Neural-network predictions for real and hypothetical materials

ML-r2SCAN+rVV10 predicts that a MAX-phase Ti2AlN(0001)/orthorhombic PtGe(001) stack has a ΔΦ (Ti2AlN relative to PtGe) of 0.20 eV.
ML-r2SCAN+rVV10 predicts that a cubic YPt3(111)/hexagonal Ti2GaC(0001) stack has a ΔΦ (YPt3 relative to Ti2GaC) of -0.39 eV.